Within ML-DFT (r2SCAN), the MgMnBeP2(01-12) surface (P-3m1) is found to have an ionisation energy of 4.3 eV.
the K3WTe4(011) surface (Pnma) was studied in ML-DFT (r2SCAN), where its ionisation energy equals 3.7 eV.
Within ML-DFT (r2SCAN), the ZnZrMoO6(101) surface (Pbcn) is found to have an ionisation energy of 7.5 eV.
Within ML-DFT (r2SCAN), the LuTiO3 perovskite(010) surface is found to have an ionisation energy of 2.8 eV.
Within ML-r2SCAN+rVV10, the Cs2SiTe2S(20-1) surface (C2/m) is found to have an ionisation energy of 4.2 eV.
the LuAsS3(001) surface (P2_1/m) was studied in ML-r2SCAN+D4, where its ionisation energy equals 6.2 eV.
Within ML-DFT (r2SCAN), the ReAlGe(109) surface (I4mm) is found to have an ionisation energy of 4.6 eV.
Within ML-DFT (r2SCAN), the NaBe4P3(0001) surface (R-3m) is found to have an ionisation energy of 1.8 eV.
Within ML-DFT (r2SCAN), the (001) surface of SiTeS (P21/c) is found to have an ionisation energy of 5.9 eV.
the K2PbSnTe4(01-13) surface (P3m1) was studied in ML-DFT (r2SCAN), where its ionisation energy equals 4.5 eV.
Within ML-DFT (r2SCAN), the (001) surface of BaHf4N6 (P21/m) is found to have an ionisation energy of 1.3 eV.
Within ML-DFT (r2SCAN), the Ag4SiSe4(31-3) surface (Cm) is found to have an ionisation energy of 5.5 eV.
the CsZnNpTe3(001) surface (Cmcm) was studied in ML-r2SCAN+rVV10, where its ionisation energy equals 4.1 eV.
the Ag2Hg3Ga2S2O6(001) surface (P-1) was studied in ML-DFT (r2SCAN), where its ionisation energy equals 5.6 eV.
Within ML-DFT (r2SCAN), the Zn3Al4N6(0001) surface (P-3m1) is found to have an ionisation energy of 3.8 eV.
Within ML-DFT (r2SCAN), the rubidium cyanate(110) surface (Ima2) is found to have an ionisation energy of 5.2 eV.